Approximate values from a learned model for known or invented materials:

Formula, Space group, System, Functional, Remark, Result
Al, No. 194, Ni at infinite dilution, ML-r²SCAN, -, solution enthalpy referenced to the pure solute element -0.82 eV
"melt-quenched amorphous SiO2–Al2O3–P2O5 (81.7 mol% SiO2, 9.5 mol% Al2O3, 8.9 mol% P2O5)", -, -, ML-r²SCAN, a learned potential made the glass, static relative permittivity ε_r 4.13
Mo2Hf2N3, No. 12, (31-1) surface, ML-r²SCAN, -, r2SCAN-calculated adsorption energy E_ads for CO -2.06 eV
Ni2Pt2FeMnZr2, No. 115, -, ML-r²SCAN, -, shear elastic modulus 44.3 GPa
Pd, -, Ba at infinite dilution, ML-r²SCAN, -, solution enthalpy referenced to the pure solute element 0.56 eV
"film of Y3Hf on amorphous ZrO2, with 7 interfacial O atoms per nm²", -, -, ML-r²SCAN, a learned potential made the glass, ideal work of separation with unrelaxed surfaces 4.11 J m⁻²
LaMg2MnP3, P63/mmc, -, ML-r2SCAN+rVV10, -, m_e* 0.68 m0
Si3Ge2IrPd6Pt, No. 47, -, ML-r²SCAN, -, estimated band gap E_g 0.00 eV
amorphous Si57Sr19Mo15Al9 oxide, -, -, ML-r2SCAN+rVV10, a learned potential made the glass, E_form -2.98 eV per atom
a-Ni58Pb32P10 (at.%), -, -, ML-r²SCAN, a learned potential made the glass, E_form -0.03 eV per atom
TiAlGaZnN4, No. 7, -, ML-r²SCAN, -, ε_∞ 5.88
MgNa2Te2, No. 36, -, ML-HSE06, -, estimated band gap E_g 2.87 eV
Pm-3m NbO(110) on Cmce BaB2Se6(001), -, -, ML-r2SCAN+rVV10 with HSE06 band edges, this method failed a lab check, electron injection barrier 1.03 eV
Fm-3m PbS(110) on P21/c LaTaO4(100), -, -, ML-r2SCAN+rVV10 with HSE06 band edges, -, band offset VBM(film) − VBM(substrate) 3.06 eV
YCaTeSe, No. 216, -, ML-r²SCAN, -, bare plasma frequency ω_pl 3.94 eV
film of LaIr5 on Ge(111), -, -, ML-r²SCAN, -, interfacial energy σ -0.87 J m⁻²